Estimated by a model fitted to DFT

ML-predicted HSE06 predicts that the (Be_i + N_i) complex in ferroelectric orthorhombic hafnium dioxide (remark: shallow levels aren't counted) has a charge-state transition level (+4/+3) under the CBM of 4.61 eV.
surrogate HSE06 gives the (Pd_Si + Cl_i) complex in c-elemental silicon an Eb (EF at the CBM, positive means attraction) of 1.34 eV.
ML-estimated HSE06 predicts that a Zn substitutional on Al adjacent to a vanadium interstitial defect in corundum (aluminium oxide) has an Eb (Zn_Al^{-1} + vanadium_i^{+2} -> (Zn_Al-vanadium_i)^{+1}, positive means attraction) of 1.28 eV.
estimated r2SCAN predicts that diffusion of Si-site I via Si vacancies in 3C-carborundum (neutral) has a migration barrier of 4.58 eV.
ML-predicted HSE06 gives the (Hf_Ga + Cl_i) complex in wurtzite gallium mononitride an Eb (neutral pair from neutral constituents, positive means attraction) of 1.62 eV.
surrogate HSE06 predicts that a vacancy of O next to interstitial Li in alpha-quartz SiO2 [P3221] has an Eb (Vac_O^{+2} + Li_i^{+1} -> (Vac_O-Li_i)^{+3}, positive means attraction) of -1.63 eV.
ML-estimated r2SCAN predicts that I migration by the vacancy mechanism in Si3N4 [P63/m] (β-phase, on N's site, paired with a vacancy of N, charge +3) has a migration barrier of 4.75 eV.
ML-predicted HSE06 gives Ag on Al's site next to interstitial Cl in wurtzite AlN [P63mc] an Eb (neutral pair from neutral constituents, positive means attraction) of 3.3 eV.
ML-HSE06 predicts that the (C_O + Te_O) complex in baddeleyite (zirconium oxide) (remark: shallow levels aren't counted) has a charge-state transition level (+2/0) referenced to the VBM of 2.85 eV.